## Lu2ZnTiO6 [No. 14], Lu-on-Zn antisite defect, at the chemical potential limit most favorable to the defect
ML-r²SCAN with HSE06 band edges results
remark: further charges may be stable
formation energy with Fermi level in mid gap: 0.06 eV

## ordered Cd0.5Zn0.5Se [No. 31], Sm substitutional on Cd, at the chemical potential limit most favorable to the defect
ML-r²SCAN+rVV10 with HSE06 band edges results
remark: further charges may be stable
formation energy with Fermi level in mid gap: 0.81 eV

## HfMo2O8 [C2/c], Ti on Hf's site, in the growth that favours it most
ML-r²SCAN with HSE06 band edges results
remark: further charges may be stable
formation energy with Fermi level in mid gap: 1.27 eV

## BaBi4Se7 [P21/m], Ba vacancy, in the growth that favours it most
ML-r²SCAN+rVV10 with HSE06 band edges results
remark: further charges may be stable
formation energy with Fermi level in mid gap: 0.76 eV

## Mg2PN3 [Cmc21], S on P's site
an ML model of the study of a defect (r²SCAN, against HSE06's band edges) results
remark: further charges may be stable
defect's formation energy in mid-gap, under the growth that favours it: 3.99 eV

## Mg4ZnSe5 [R3m], Se vacancy, in the growth that favours it most
ML-r²SCAN with HSE06 band edges results
remark: further charges may be stable
formation energy with Fermi level in mid gap: 2.00 eV

## Sr2TiSiO6 [No. 11], Mg substitutional on Si, at the chemical potential limit most favorable to the defect
ML-r²SCAN with HSE06 band edges results
remark: further charges may be stable
formation energy with Fermi level in mid gap: 0.99 eV

## ZnInSbTe [No. 160], Al substitutional on Zn, at the chemical potential limit most favorable to the defect
ML-r²SCAN+rVV10 with HSE06 band edges results
remark: further charges may be stable
formation energy with Fermi level in mid gap: 0.28 eV

## low-pressure Mg3BN3, Al substitutional on Mg, at the chemical potential limit most favorable to the defect
ML-r²SCAN with HSE06 band edges results
remark: further charges may be stable
formation energy with Fermi level in mid gap: -0.62 eV

## Ba2BiInSe5 [No. 36], Ru interstitial, at the chemical potential limit most favorable to the defect
ML-r²SCAN+rVV10 with HSE06 band edges results
remark: further charges may be stable
formation energy with Fermi level in mid gap: 2.35 eV

## HfSn3O8 [R-3m], interstitial O, in the growth that favours it most
ML-r²SCAN with HSE06 band edges results
remark: further charges may be stable
formation energy with Fermi level in mid gap: 3.11 eV

## CdAlAsSe [R3m], Cr on As's site, in the growth that favours it most
ML-r²SCAN+rVV10 with HSE06 band edges results
remark: further charges may be stable
formation energy with Fermi level in mid gap: 2.16 eV